Estimates, from a fitted model

For each compound: ML-estimated elastic constant C33 [gigapascals]; ML-estimated thermal conductivity [W/(m K)]
AuC3 = 154, 21.3
Cr0.94Mn0.06B2 = 355, 35.7
Eu3Sb2N5Se2 = 137, 4.05
Mg0.058Zr0.063Al0.874Zn0.005N = 329, 9.7
Hg0.6Cd0.4 = 52, 41.6
Sm2Hg3I3Br6 = 34.8, 0.386
Rb3LiW2O8 = 45.7, 1.20
Rb7InGa4Br18I4 = 20.8, 0.412